Formula  Symmetry  Theory  ħω_p [eV]
Rh3In4V5LaCa5  I4/mmm, #139  ML-r2SCAN  2.02
TbLa4Al2  R-3m  ML-r2SCAN  2.67
Mg12Rh  I4/mmm, #139  ML-r2SCAN  4.80
In5AuCa6  Cmmm, #65  ML-r2SCAN  5.16
AlNi3Ge  P-1, #2  ML-r2SCAN  4.05
Al7Zn2Sr3  R-3m, #166  ML-r2SCAN  4.75
Cu4Pd2Sc  Pnma, #62  ML-r2SCAN  4.09
Cu23Sn6  Fm-3m  ML-r2SCAN  5.68